ML estimates for materials that may not exist (not simulated directly).

At the ML-r2SCAN meta-GGA level, a (100) slab of CoPtTaO6 (P42nm) shows a surface energy of 1.65 J/m2. At the ML-r²SCAN+rVV10 level, the PtTe2/ML GaSe contact shows a unrelaxed work of separation of 0.24 J/m². According to ML-r2SCAN meta-GGA, liberite (Li2BeSiO4) has a shear modulus of 79 GPa. According to ML-r²SCAN and r²SCAN+rVV10, Ba2Sr2Sb2S (I4/mmm) has a static dielectric constant of 27.0. According to ML-r²SCAN+rVV10, the (001) surface of CsThIr4Si4 (P4/mmm) has a work function of 1.42 eV. According to ML-r2SCAN meta-GGA, TiCd on top of a-HfO2 (remark: a learned potential made the glass; this method failed a lab check) has an effective work function of 3.59 eV. At the ML-r2SCAN meta-GGA level, a neutral Pa vacancy in CsPaAs2 (P63/mmc) (Pa-rich) shows a formation energy of 5.58 eV. According to ML-r²SCAN+U+rVV10 and HSE06, Sr3Ca9N8 (R-3) has an electronic permittivity of 5.21.